Estimates, from a fitted model

Columns: ML-estimated band gap [eV]; ML-estimated formation energy [eV per atom]; ML-estimated room-temperature thermal conductivity [W/(m K)]
Sc0.05In1.95O3 | 3.47 -1.96 9
GePbS2.4Se0.6 | 2.15 -0.48 0.70
RbEr0.01Bi2.99S5 | 1.08 -0.55 0.64
P2C3Br18 | 2.97 -0.16 0.9
NaGdO3 | 4.15 -2.50 2.1
RbCoPO4 | 4.00 -2.27 2.2
Ba3Dy2Se16P4 | 2.18 -1.16 0.73
Y7NbO13 | 3.83 -3.77 2.7
NaPr2NbO6 | 3.86 -3.25 1.7
RbHgSbS3 | 2.20 -0.61 0.52
Pb0.9Sr0.1S | 0.91 -0.67 0.9
Cs3PrBr6 | 5.15 -2.18 0.46
CsSmS1.94Se0.06 | 3.41 -2.12 1.5
PrGdO3 | 5.19 -3.76 2.1
Rb3BaCaH7 | 4.41 -0.44 1.8
Sc1.36Sb0.64YS4Cl | 1.81 -1.88 1.2
Li2SnPbS4 | 1.97 -0.90 1.3
Na2Sn2Be3S8 | 2.80 -0.95 1.9
KAlCu2O3F2 | 2.84 -2.21 3.0
LaNdSb2O8 | 3.91 -2.65 3.2
SeH3PdCCl5 | 2.85 -0.41 1.1
Rb2NaTbBr6 | 5.12 -2.11 0.59
KCl0.99F0.01 | 8.41 -2.27 5.3
AgCuHgGeTe4 | 0.43 -0.13 0.9
LiZn2FeO4 | 2.57 -1.85 6.8
Al0.64Tl0.0065In0.1235Ga0.23N | 4.08 -1.20 12
Pr2AsBr1.6I0.4 | 0.70 -1.93 3.3
Rb2AgBi(ICl2)2 (Fm-3m, #225) | 2.34 -1.28 0.34
Ca3Zn2.75Cu0.25Te2O12 | 3.32 -2.16 2.3
Rb2KGaCl6 | 5.20 -1.99 0.74
In2S2.3Te0.7 | 2.02 -0.67 1.1
FeMoClS4 (P4/nmm, #129) | 1.20 -0.63 2.2